Estimates, from a fitted model

ML-estimated heat of formation [eV/atom]:
Ba$_{4}$As$_{2.4}$P$_{0.2}$ is -1.2
FeC6O10 is -1.2
AlS$_{2}$ is -1.1
Eu$_{2}$FeI$_{2}$Cl$_{4}$ is -2.0
Ta$_{5}$Be$_{2}$Sb$_{6}$ is -0.26
CeMnO3 is -3.0
PrOs$_{5}$ is 0.03
EuSc2 is -0.07
KSrDyAlH$_{9}$ is -0.46
LiWIBr$_{6}$ is -0.74
ErTl$_{2}$ is -0.37
Hf$_{3}$Cu$_{4}$ is -0.15
AsBr4F is -0.63
Ta5Mg2N9 is -1.2
BaCS$_{2}$ is -1.2
Yb$_{2}$Hf$_{2}$O$_{7}$ is -3.8
TiFe2Ge (Fm-3m) is -0.46
NiAs$_{3}$ is -0.19
ZnMo$_{2}$SO$_{10}$ is -1.8
Ni$_{0.99}$Mn$_{0.01}$ZnF$_{4}$ is -2.4
Li$_{1.29}$In$_{0.71}$ is -0.26
MnCaBi is -0.54
Mo$_{6}$Al$_{7}$ is -0.29
Cs$_{3}$Tb$_{2}$Nb$_{2}$Cl$_{3}$O$_{20}$ is -1.6